Machine-learning estimates, not calculations

## PtCoO$_{2}$ (0001) [R-3m]/W$_{5}$Si$_{3}$ (110) [I4/mcm] interface
estimated r²SCAN+rVV10 results
work of separation W$_{sep}$: 6.56 J/m2